A machine-learned model estimated all of the following values to approximate the stated functional; they are not calculations or measurements. Some random noise has been added.

This section concerns the Pd interstitial directly beside substitutional C on the Ge site in Ge (remark: all defects neutral), whose pair binding energy in estimated HSE06 is about 0.3 eV.
The interstitial trapping energy obtained with estimated HSE06 for an extra Au atom between lattice sites held at a vacant site bordered by three B in substitutional positions in germanium (remark: all defects neutral) is 4.8 eV.
Note on the Cu_i defect trapped by the BV cluster in Ge (Fd-3m): trapping energy (energy released when the neutral cluster binds one more neutral interstitial) with estimated HSE06 is 3.64 eV.
Evaluating the binding energy (drop in energy from two distant neutral defects to one neutral pair) for B substituting for Si paired with an extra Hf atom between lattice sites at nearest-neighbour distance in Si with estimated HSE06 gives 1.6 eV.
Here the attachment energy (one extra neutral interstitial joining a neutral cluster, positive if bound) for the complex formed when an interstitial Ni atom joins a vacant site bordered by three Bi in substitutional positions in Ge (Fd-3m) is given by estimated HSE06 as 1.2 eV.
Note on the defect in Si made by adding an extra Ti atom between lattice sites to a monovacancy with three Al substituted in its first shell: trap binding energy (last interstitial only, all species neutral, positive if trapped) with estimated HSE06 is 1.5 eV.
System: the Zr interstitial with a single Hf interstitial as its nearest neighbour in germanium; functional: estimated HSE06; binding energy (separated minus paired, all defects neutral): 1.8 eV.
Estimated HSE06 puts the binding energy (cost of moving the two defects far apart, all species neutral) for Cr on the Si sublattice adjacent to a single Li atom replacing Ge in SiGe (F-43m) at 2.1 eV.
The pair stabilization energy (energy saved by combining two neutral defects into a neutral complex) that estimated HSE06 assigns to a single Ba atom replacing Ge next to the Ag-on-Ge substitution in SiGe (F-43m) is 1.48 eV.
We report the estimated HSE06 binding energy of the added interstitial for a vacant site bordered by four Sn in substitutional positions in Si with an extra vanadium atom between lattice sites attached (remark: all defects neutral) as 1.5 eV.
